Machine-learning estimates (not simulated directly):

| formula | space group | system | method | remark | result |
|---|---|---|---|---|---|
| Sr2Ca4ZrSF14 | P212121, orthorhombic | F_i center | ML-r²SCAN with HSE06 band edges | further charges may be stable | charge-state transition level (-/0) under the CBM 3.88 eV |
| La2Pd6AlB | R-3m, rhombohedral | - | ML-r2SCAN meta-GGA | - | plasma frequency along the direction where it is lowest 2.40 eV |
| Cs2Ca2CoCuH10 | P1, triclinic | - | ML-r²SCAN shifted to the HSE06 gap | - | Δn (long-wavelength limit) 0.052 |
| Zr2CI | P63/mmc, hexagonal | - | ML-r2SCAN meta-GGA | - | elastic modulus c11 216 GPa |
| HfTi3Nb3Al2N9 | P-3m1, trigonal | - | ML-r2SCAN meta-GGA | - | energy of cohesion 6.59 eV atom⁻¹ |
| monoclinic Ir4Si5(001) with an α-Al(111) overlayer, lattice match 4 | - | - | ML-r²SCAN+rVV10 | - | contact potential difference Φ(Al) − Φ(Ir4Si5) -0.49 eV |
| PtMnS2 | Cmcm, orthorhombic | - | ML-r²SCAN+rVV10 | - | energy by which FM order is favored over the best competing order -46 meV per magnetic atom |
| Sc5In2Ni2Au | I-42d, tetragonal | - | ML-r2SCAN meta-GGA | - | electrical resistivity times electron mean free path (ρ·λ) for transport along the best axis 25.8 ×10⁻¹⁶ Ω m² |
| C12H14Br2I4N2Sn | P21/c | - | ML-r²SCAN+rVV10 | - | estimated logarithmic volume derivative of the minimum direct bandgap 0.38 eV |
| Cd3Ta2O8 | I41/a, tetragonal | - | ML-r2SCAN meta-GGA | - | Debye temperature Θ_D based on the mean phonon frequency ⟨ω⟩ 613 K |
| Sr3CaY5Ga2 | P3m1 | - | ML-r2SCAN meta-GGA | - | intensity reflection coefficient at 550 nm 52.2 % |
| LaMg5Al2 | Immm, orthorhombic | - | ML-r2SCAN meta-GGA | - | longitudinal sound velocity v_L 5.71 km s⁻¹ |
| P2O3 | P21/c, monoclinic | at a temperature of 300 K | ML-r²SCAN+rVV10 | - | median heat-carrier MFP 7.8 nm |
| Sr2Lu2HfCO9 | I4/mmm, tetragonal | - | ML-r2SCAN meta-GGA | - | elastic modulus c11 271 GPa |
| Fe6Pd2B | Fm-3m, cubic | - | ML-r2SCAN meta-GGA | - | light transmittance τ_v of a 10 nm layer 23.6 % |
| Co2NiAg | Ama2, orthorhombic | - | ML-r2SCAN meta-GGA | - | maximum atomic magnetic moment μ_max 2.05 Bohr magnetons |
| Ta5Ga7Ni4Pd | Pmmn, orthorhombic | - | ML-r2SCAN meta-GGA | - | Debye temperature Θ_D based on the mean phonon frequency ⟨ω⟩ 328 K |
| VRhIr | Cmcm, orthorhombic | - | ML-r2SCAN meta-GGA | - | intensity reflection coefficient at 450 nm 69.0 % |
| Ba2Sr3Si2N6 | C2/c, monoclinic | - | ML-r2SCAN meta-GGA | - | energy of cohesion 4.82 eV atom⁻¹ |
| glaserite-type K3YV2O8 | - | - | ML-r2SCAN meta-GGA | - | highest polar longitudinal optical phonon frequency 990 cm-1 |
| ZnFe3Co3Cu2P | P4/mbm, tetragonal | - | ML-r2SCAN meta-GGA | - | ε_2 at 3 eV excluding the intraband (Drude) term 13.9 |
| MgV6O5F19 | P1, triclinic | - | ML-r²SCAN+U+rVV10 | - | E 51 GPa |
| La6YHoBe2S14 | P-1, triclinic | - | ML-r2SCAN meta-GGA | 4f levels left out | estimated logarithmic volume derivative of the minimum direct bandgap 2.62 eV |
| SrGa2Se2S2 | Cccm, orthorhombic | - | ML-r²SCAN+rVV10 | - | c-axis electron effective mass 0.45 m_e |